Machine-learning estimates, not calculations

Q: What does surrogate HSE06 give for the complex formed by a native gallium interstitial and a nitrogen vacancy in gallium nitride (GaN)?
A: The binding energy (positive if they attract) (between neutral defects) is 3.39 eV.

Task: estimate the ML-estimated HSE06 result for the complex formed by fluorine in an interstitial position and a gallium dopant on an oxygen site in baddeleyite (zirconia) (remark: shallow levels aren't counted).
Answer: transition level below conduction band (-2/-3) 0.65 eV

Task: estimate the estimated HSE06 result for the complex formed by a tellurium dopant on a phosphorus site and a gallium dopant on a phosphorus site in indium phosphide (InP) (remark: shallow levels aren't counted).
Answer: transition level above valence band (+1/0) 0.62 eV

Q: What does surrogate HSE06 give for the complex formed by a molybdenum dopant on a germanium site and a gallium dopant on a germanium site in rutile germanium dioxide?
A: The binding energy (positive if they attract) (Ga_Ge(-1) + Mo_Ge(+1) → Ga_Ge–Mo_Ge(0)) is 0.54 eV.